Learned estimates of DFT results for possibly hypothetical materials (not first-principles results):

## magnesium orthogermanate (P-3m1), germanium self-interstitial, in the growth that favours it most
ML-r2SCAN with HSE06 band edges results
remark: further charges may be stable
ΔHf (EF = E_VBM + Eg/2): 4.1 eV

## W (110) in contact with SnO2 (110) (rutile structure)
ML-r2SCAN+rVV10 with HSE06 band edges results
Schottky barrier height for electrons: -0.4 eV

## Ba4La2Zn (I4/mmm), (001)-oriented surface
ML-r²SCAN results
surface energy per unit area: 0.3 J m⁻²

## amorphous Ge25As35Se40
an ML model of a learned potential results
density (d): 4.4 g/cm^3

## Ti2BiY6 (P-31m), (0001) surface
ML-r2SCAN+D4 results
vacuum work function: 3.3 eV

## Sr5SSe4 (Immm), (105) surface, from the bulk band edges
ML-r2SCAN+rVV10 results
ionization energy: 4.8 eV

## NaFePb2 (Cmcm)
ML-revTPSS results
estimated electronic band gap: 0.0 eV

## La2ZnS4 (Pnma), sulfur-site phosphorus, in the growth that favours it most
ML-r2SCAN with HSE06 band edges results
remark: further charges may be stable
ΔHf (EF = E_VBM + Eg/2): 1.4 eV

## orthorhombic FeSe2 (010) covered by orthorhombic LaInO3 (100), lattice match 2
ML-r2SCAN+rVV10 with HSE06 band edges results
valence band offset of LaInO3 with respect to FeSe2: -2.3 eV

## Cu4AlSi (Amm2)
ML-r²SCAN results
incompressibility: 149 GPa

## Ca3Au8 (P-1), (11-3)-oriented surface
ML-r²SCAN results
vacuum work function: 3.7 eV

## Pd2Cu7 (P-31m), (2-1-12)-oriented surface
ML-r²SCAN results
surface energy per unit area: 1.6 J m⁻²

## amorphous Si42Y38Al20 oxynitride with 17% N
ML-r²SCAN results
remark: a learned potential made the glass
ε(0): 11

## Im-3 IrSb3(110) on P-4m2 InGaP2(112) [zincblende (110)]
ML-r2SCAN+rVV10 with HSE06 band edges results
valence band offset of IrSb3 with respect to InGaP2: 0.9 eV

## NaGeS(AsS4) (C2/c), at 300 K
ML-r²SCAN results
lattice contribution to thermal conductivity in the isotopically pure limit: 0.8 W/(m K)

## Li25CaBi9 (P63/mcm)
ML-r2SCAN+rVV10 results
incompressibility: 29 GPa

## Sm3ReO8 (P-62m)
ML-r²SCAN results
low-frequency dielectric constant: 21

## LiAlSiO4 (Pnma)
ML-r²SCAN results
shear elastic modulus: 97 GPa

## PtTi7O16 (P-42m)
ML-r²SCAN results
estimated electronic band gap: 1.6 eV

## AgMoO3 (Pm-3m), neutral missing oxygen atom, O-rich
ML-r²SCAN results
E_f: 4.3 eV

## BiNpO4(OH)2 (P-1), (011) surface
ML-r²SCAN results
surface energy per unit area: 0.3 J m⁻²

## Pt (001) in contact with BaO-ended BaZrO3 (001) (cubic perovskite structure)
ML-r2SCAN+rVV10 with HSE06 band edges results
Schottky barrier height for electrons: 2.1 eV

## Y3Mg2 (P-3m1)
ML-r2SCAN, quasi-harmonic to first order results
average linear CTE at 300 K (r2SCAN): 13 10⁻⁶/K

## BiInSe2 (R3m), (0001) surface, from the bulk band edges
ML-r2SCAN+rVV10 results
ionization energy: 4.4 eV